These calculated values have been blurred a little, so none is exact

* wurtzite GaN, nearest-neighbour pair of a single Ca atom replacing Ga and the As_N substitutional defect: approximate HSE06 (remark: As_N–Ca_Ga(+4) can rearrange into a lower defect; As_N–Ca_Ga(+4) may not be converged; As_N–Ca_Ga can rearrange into a lower defect; the host may rearrange around As_N–Ca_Ga(+4)) location of ε(+4/+3) above the valence band edge 0.46 eV